Machine-learned estimates follow: all values approximate what the named method would give, and none is a calculation or measurement. Some random noise has been added.

ML-estimated r2SCAN+rVV10 puts the work of adhesion (energy per area to part the interface into relaxed surfaces, leaving the impurity where the energy is lower) for an overlayer of La(111) on anti-rutile-type Ti2N(101) with Mg at a dose of 2.6e14 cm^-2 at the buried interface (remark: this method has passed no lab check, and failed one on pairs that react) at 2.31 J/m2.
Using ML-estimated HSE06, we find that the defect binding energy (pair and separate parts all uncharged, positive means bound) for Mg at a site normally held by La and an extra Ag atom between lattice sites on neighbouring sites in rhombohedral LaAlO3 is 6.6 eV.
With exchange and correlation described by ML-estimated r2SCAN+rVV10, the relaxed separation work for Au(111) deposited over 2/3 ML of Al on B-ended CuAl2-type W2B(001) (remark: this method has passed no lab check, and failed one on pairs that react) is 3.01 J/m2.
With the ML-estimated r2SCAN functional, the interface segregation energy (referenced to the dopant inside the semiconductor, negative if the best interface site attracts it) for an extra H atom between lattice sites at the interface of amorphous AlLaO3 on Ge(001) (remark: an idealized interface; a learned potential made the glass) works out to about -2.1 eV.
